Neural-network predictions for possibly hypothetical materials (not simulated directly)

[ML-DFT-r2SCAN] zinkosite (zinc sulfate), O_S–S_O double antisite, charge: 0: close anti-site pair energy = 10.20 eV
[ML-DFT-r2SCAN] CuGe2As3 [Cc], Ge and As on each other's sites, charge: 0: close anti-site pair energy = 0.47 eV
[ML-DFT-r2SCAN] LaYCo10 [Pmmm], Co and La on each other's sites, charge: 0: close anti-site pair energy = 2.72 eV
[ML-r2SCAN+U] La6Sc7CN3O8 [R-3m], La and N on each other's sites, charge: 0: close anti-site pair energy = 6.95 eV
[ML-DFT-r2SCAN] ScNiGe [P6̄2m, no. 189], Ge_Ni–Ni_Ge double antisite, charge: 0: close anti-site pair energy = 1.81 eV
[ML-DFT-r2SCAN] CsCu₈ [P3̄m1, no. 164], Cs_Cu–Cu_Cs double antisite, charge: 0: close anti-site pair energy = 3.28 eV
[ML-DFT-r2SCAN] BaPtAl [P4/nmm], Pt and Ba on each other's sites, charge: 0: close anti-site pair energy = 4.71 eV
[ML-DFT-r2SCAN] AlIn₂GaCu₄Te₄S₄ [I4̄, no. 82], Al_In–In_Al double antisite, charge: 0: close anti-site pair energy = 0.06 eV
[ML-DFT-r2SCAN] InZr₄N₃ [P6₃/mmc, no. 194], In_Zr–Zr_In double antisite, charge: 0: close anti-site pair energy = 3.86 eV
[ML-DFT-r2SCAN] NdGe₂Pd₉ [P4/mmm, tetragonal], germanium–neodymium anti-site defect pair, charge: 0: close anti-site pair energy = 0.88 eV
[ML-DFT-r2SCAN] PtSeO₃ [Pnma, no. 62], O_Se–Se_O double antisite, charge: 0: close anti-site pair energy = 5.06 eV
[ML-DFT-r2SCAN] Ag₃Ru₄Ge [Pmmm, no. 47], Ge_Ag–Ag_Ge double antisite, charge: 0: close anti-site pair energy = 0.21 eV
[ML-DFT-r2SCAN] Ti₃TaN₂ [P2₁/m, no. 11], Ti_N–N_Ti double antisite, charge: 0: close anti-site pair energy = 7.28 eV
[ML-DFT-r2SCAN] scandium diboride (ScB₂) [P6/mmm, no. 191], B_Sc–Sc_B double antisite, charge: 0: close anti-site pair energy = 11.46 eV
[ML-DFT-r2SCAN] Ti₅Sn [P6̄m2, no. 187], Sn_Ti–Ti_Sn double antisite, charge: 0: close anti-site pair energy = 0.89 eV
[ML-r2SCAN+rVV10] Y₄Se₇ [P4̄b2, no. 117], Y_Se–Se_Y double antisite, charge: 0: close anti-site pair energy = 5.52 eV
[ML-DFT-r2SCAN] Sc3SnN [Pm-3m], Sn and Sc on each other's sites, charge: 0: close anti-site pair energy = 5.68 eV
[ML-DFT-r2SCAN] Sc4Zn3Sn [R-3m], Sc and Sn on each other's sites, charge: 0: close anti-site pair energy = 1.89 eV
[ML-r2SCAN+rVV10] FePSe [P2₁/c, no. 14], Se_Fe–Fe_Se double antisite, charge: 0: close anti-site pair energy = 4.74 eV
[ML-DFT-r2SCAN] GaOsP [P6̄2m, no. 189], Os_Ga–Ga_Os double antisite, charge: 0: close anti-site pair energy = 2.89 eV
[ML-r2SCAN+rVV10] NbVSe₆ [P2₁/m, no. 11], single V ↔ Nb site swap, charge: 0: close anti-site pair energy = 0.43 eV
[ML-DFT-r2SCAN] InPdZn [P6̄2m, no. 189], Zn_Pd–Pd_Zn double antisite, charge: 0: close anti-site pair energy = 0.61 eV
[ML-r2SCAN+rVV10] Ca₂Sb [I4/mmm, no. 139], Sb_Ca–Ca_Sb double antisite, charge: 0: close anti-site pair energy = 4.47 eV
[ML-r2SCAN+rVV10] Mg₄Te₃Se [P4̄3m, no. 215], Te_Mg–Mg_Te double antisite, charge: 0: close anti-site pair energy = 5.37 eV
[ML-DFT-r2SCAN] ScW₂Re₂C₄ [P3m1, no. 156], W_C–C_W double antisite, charge: 0: close anti-site pair energy = 7.34 eV
[ML-DFT-r2SCAN] Mg₅Au₂ [Ibam, no. 72], Au_Mg–Mg_Au double antisite, charge: 0: close anti-site pair energy = 1.14 eV
[ML-DFT-r2SCAN] Ni₃Ga₂Ge [P6/mmm, no. 191], Ge_Ni–Ni_Ge double antisite, charge: 0: close anti-site pair energy = 1.82 eV
[ML-r2SCAN+U] YCrTeO₆ [P3̄1c, no. 163], Cr_Te–Te_Cr double antisite, charge: 0: close anti-site pair energy = 2.60 eV
[ML-DFT-r2SCAN] NiPt3Ge4 [P21/m], Ni and Pt on each other's sites, charge: 0: close anti-site pair energy = 0.10 eV
[ML-DFT-r2SCAN] ZnN₂ [Pna2₁, no. 33], Zn_N–N_Zn double antisite, charge: 0: close anti-site pair energy = 5.41 eV
[ML-DFT-r2SCAN] BaZn₂Sn₂O₇ [Cmcm, no. 63], Sn_Zn–Zn_Sn double antisite, charge: 0: close anti-site pair energy = 0.77 eV
[ML-DFT-r2SCAN] RbAgCeF₆ [P312, no. 149], F_Ag–Ag_F double antisite, charge: 0: close anti-site pair energy = 1.24 eV